Estimated by a model fitted to DFT

SrPd<sub>2</sub>(100) (Fd-3m) deposited on KCuO<sub>2</sub>(010) (Cmcm); estimated r2SCAN+rVV10 (remark: this method failed a lab check: work of separation); work of interfacial separation: 1.3 J/m^2